Please note that all values here are machine-learned estimates of the indicated method's results, not actual calculations or measurements. Some random noise has been added.

Using ML-r2SCAN+rVV10, we find that the work of separation for the Tl(0001)/ζ-Fe2N-type W2C(111) interface with 8.2 H atoms per square nanometre (remark: this method has passed no lab check, and failed one on pairs that react) is about 1.20 J/m².
As for the Ag interstitial at an interface site in the NbAl3/Si(001) stack (remark: an idealized interface), the segregation energy per dopant atom with ML-r2SCAN comes out at about -1.0 eV.
With the ML-HSE06 functional, the binding energy (drop in energy from two distant neutral defects to one neutral pair) for wurtzite BeO with a single Be vacancy sitting right next to the Hf_Be substitutional defect works out to 7.5 eV.
Note that the ML-HSE06 neutral-pair binding energy for Br at a site normally held by As as a nearest neighbour of a vacancy left by a missing Ga atom in In0.5Ga0.5As, with In and Ga in alternate (001) planes (the real alloy is mostly random) is 2.67 eV.
The table lists the ML-r2SCAN interfacial segregation energy (energy at the preferred interface site, taking the semiconductor interior as zero) for one Ta atom in an interstitial position in the interfacial region of amorphous Zr0.9Al0.1O1.95/Si(001) (remark: an idealized interface; a learned potential made the glass) as -0.19 eV.
For the Zn_Si substitutional defect placed at the amorphous Al2Hf2O7-on-Si(001) interface (remark: an idealized interface; a learned potential made the glass), the ML-r2SCAN segregation energy (minimum dopant energy over interface sites minus its energy within the semiconductor) is 0.0 eV.
